Calculated results with some random noise added

| Crystal | System | Method | Remark | Result |
|---|---|---|---|---|
| polar orthorhombic HfO2 | Al on Hf's site next to Mg on Hf's site | approximate HSE06 | the host may rearrange around Al_Hf–Mg_Hf(-1); the host may rearrange around Mg_Hf(0) | pair binding energy at total charge -1 1.84 eV |
| 4H-SiC | substitutional Cl on the C site next to an extra F atom between lattice sites | approximate HSE06 | - | position of the +2/+1 level above the VBM 2 eV |